Compound	Space group	Functional	Reflectance dip wavelength [nm]
Sc6AgP2	P-62m	ML-r²SCAN	471
rhombohedral IrMnO2	R-3m	ML-r²SCAN	513
orthorhombic Sc6Nb3Br2N4O3	Pmmm	ML-r²SCAN	503
rhombohedral RhPd4GaLa2	R-3m	ML-r²SCAN	528
trigonal Y3HfO2	P-3m1	ML-r²SCAN	542
monoclinic CsRh3O6	Pm	ML-r²SCAN	639
orthorhombic BaRhC3	Cmcm	ML-r²SCAN	528
tetragonal ErCo4Sc8	I4/mmm	ML-r²SCAN	554
tetragonal HfAuB2	P4/mmm	ML-r²SCAN	474
hexagonal La3AlN	P63/mmc	ML-r²SCAN	523
cubic BiNiF6	Fm-3m	ML-r²SCAN	589
orthorhombic Ca12Hf3Th2Sc7	Imm2	ML-r²SCAN	526